Values estimated by a neural network

With ML-r²SCAN, we obtain for BaRuPtAs2 in I-4m2 a formation energy of -0.82 eV per atom.

With ML-r²SCAN with HSE06 band edges, we obtain for a VSb2 contact to AlN(000-1) (remark: this method failed a lab check) a Φ_Bn of 2.85 eV.